crystal & symmetry & system & functional & remark & result \\
\hline
NdZn(111) (Pm$\bar{3}$m) deposited on Lu$_{2}$Si$_{2}$O$_{7}$(110) (C2/m) & - & - & ML-r2SCAN+rVV10 with HSE06 band edges & this method failed a lab check; 4f levels left out & Schottky barrier to the conduction band 1.4 eV \\
Zn$_{3}$O(SO$_{4}$)$_{2}$ & P2$_{1}$/m & $\mathrm{Li_{Zn}}$ & ML-HSE06 hybrid DFT & further charges may be stable & (−/0) thermodynamic transition level above the valence band edge 0.6 eV \\
Mg$_{6}$Ga$_{5}$ & C2/m & - & ML-r2SCAN meta-GGA & - & incompressibility 50 GPa \\
Ga$_{4}$GeAs$_{2}$Te & I$\bar{4}$2m & - & ML-r2SCAN+rVV10 & - & incompressibility 64 GPa \\
Zr3RuAu2Zn3 & C2/m & - & ML-r2SCAN meta-GGA & - & estimated E$_{g}$ 0.0 eV \\
Ti$_{12}$CN$_{7}$O$_{8}$ & Pmmm & - & ML-PBEsol+U & without LO-TO splitting & highest phonon wavenumber at q = 0 (without LO–TO splitting) 746 cm⁻¹ \\
Ca$_{3}$YNi$_{4}$Ge$_{8}$Ru$_{4}$ & I$\bar{4}$m2 & - & ML-r2SCAN meta-GGA & - & ħω_p (r²SCAN) 2.9 eV \\
Ba$_{3}$SiSe$_{5}$ & Pnma & (011) facet & ML-r2SCAN meta-GGA & - & VBM depth below vacuum 4.2 eV \\
W$_{2}$Ge & P$\bar{6}$2m & - & ML-r2SCAN meta-GGA & - & intrinsic resistivity at 300 K 80 micro-ohm cm \\
Sc$_{3}$S$_{4}$ & Pm$\bar{3}$m & (211) facet & ML-r2SCAN meta-GGA & - & work function Φ 3.9 eV \\
Sn(110) (I4$_{1}$/amd) grown on ThSe$_{2}$(100) (Pnma) & - & - & ML-r2SCAN+rVV10 & this method failed a lab check & work of separation 0.6 J m-2 \\
Mg$_{3}$Sn$_{3}$Te$_{2}$O$_{12}$ & P4$_{2}$/mcm & - & ML-r2SCAN meta-GGA & - & static dielectric constant 14 \\
NaLuS$_{2}$(10$\bar{1}$4) (R$\bar{3}$m)/Li$_{3}$NbO$_{4}$(100) (I$\bar{4}$3m) heterostructure & - & - & ML-r2SCAN+rVV10 with HSE06 band edges & - & hole barrier from the film into the substrate 2.5 eV \\
Ta3Ga on amorphous HfSiO4 & - & - & ML-r2SCAN meta-GGA & a learned potential made the glass & work of separation with slabs frozen at the interface geometry 1.2 J m-2 \\
Sr$_{4}$Ca$_{2}$Ge$_{3}$ & I4$_{1}$22 & - & ML-r2SCAN meta-GGA & - & α$_{V}$/3 at 300 K 16 ppm/K \\
NdCuS$_{2}$ & P2$_{1}$/c & $\mathrm{Ni_{Cu}}$, in the growth that favours it most & ML-r2SCAN with HSE06 band edges & further charges may be stable & formation energy with the Fermi level at midgap 0.5 eV \\
LaH$_{2}$(110) (Fm$\bar{3}$m) deposited on GeS(100) (Pnma) & - & - & ML-r2SCAN+rVV10 with HSE06 band edges & this method failed a lab check & Schottky barrier to the conduction band 0.3 eV \\
monolayer GaS on Rh(100) & - & - & ML-r2SCAN+rVV10 with HSE06 band edges & this method failed a lab check & Schottky barrier to the conduction band 1.0 eV \\
TbY$_{3}$Sb$_{8}$ & R3m & - & ML-r2SCAN meta-GGA & - & formation energy from the elements -0.8 eV atom⁻¹ \\
C$_{8}$H$_{14}$Cl$_{4}$O$_{5}$Sn$_{2}$ & P$\bar{1}$ & - & ML-r2SCAN meta-GGA & - & ion-clamped dielectric constant 2.7 \\
Ru2Ti3GeO12 & Ima2 & - & ML-r2SCAN+U & without LO-TO splitting & highest phonon wavenumber at q = 0 (without LO–TO splitting) 826 cm⁻¹ \\
TaClO$_{4}$ & Pnma & - & ML-r2SCAN meta-GGA & - & static dielectric constant 21 \\
ZnTe$_{0.5}$S$_{0.5}$/Hg$_{0.125}$Cd$_{0.875}$S$_{0.125}$Se$_{0.875}$ heterostructure, strained to InP (001) & - & - & ML-HSE06 + SOC & this method failed a lab check & electron barrier from the first layer into the second layer -1.3 eV \\
Zr3Pt3Sn4 & I-43d & - & ML-r2SCAN meta-GGA & - & estimated E$_{g}$ 0.3 eV \\